Estimates, from a fitted model

Columns: ML-estimated static dielectric constant; ML-estimated Debye temperature [K]; ML-estimated energy of formation [eV/atom]
Ba2CrSbO6: 15.1 442 -2.6
Sr2GdSbS6: 20.7 261 -1.7
R-3m DyFe2O4: 20.7 429 -2.4
Cu6Sn6O24H12: 9.6 437 -1.3
BaPbBr2O7: 11.5 207 -0.9
RbSbO3: 8.6 340 -1.8
Pnma GdCo0.2Cu0.8O2.968: 22.3 408 -2.4
Bi0.26Y0.74VO4: 18.4 403 -2.8
TaO2Cl: 29.8 285 -2.7
Sr4NdEu2Ta3O16: 25.7 393 -3.5
MgZnRuO4: 11.1 469 -1.9
Ag2GeTeO6: 10.6 294 -1.1
Ga(BrO3)3: 7.7 262 -0.33
P-3m1 CsYbW2O8: 13.6 294 -2.8
Tb2CaO4: 21.0 408 -3.7
Li3.12V0.6P0.4O4: 7.5 604 -2.5